Estimated by a model fitted to DFT

| compound | theory | remark | work of separation [J/m²] |
|---|---|---|---|
| Rh(001)/Li$_2$O(110) | ML-r²SCAN+rVV10 | this method failed a lab check: a work of adhesion's change between two substrates | 1.61 |
| cubic ZrOS(100) with a cubic SrMg(100) overlayer | ML-r²SCAN+rVV10 | this method failed a lab check: work of separation | 2.06 |
| cubic Sc$_3$InN(110) with a rhombohedral Y$_2$C(0001) overlayer | ML-r²SCAN+rVV10 | - | 1.47 |
| Pnma PtSi(101) on Cmcm Ca3VN3(001) | ML-r²SCAN+rVV10 | this method failed a lab check: work of separation | 2.22 |
| trigonal SiO$_2$(10$\bar{1}$0) with a tetragonal Mo$_2$B(101) overlayer | ML-r²SCAN+rVV10 | this method failed a lab check: work of separation | 2.93 |
| Cmcm SrSn(010) on Pnma NiGe(001) | ML-r²SCAN+rVV10 | - | 1.55 |
| Pnma Ru2Si(001) on R-3m RbSmS2(10-11) | ML-r²SCAN+rVV10 | this method failed a lab check: work of separation | 1.17 |
| tetragonal PbClF(001) with a trigonal CaZn$_2$P$_2$(0001) overlayer | ML-r²SCAN+rVV10 | - | 0.31 |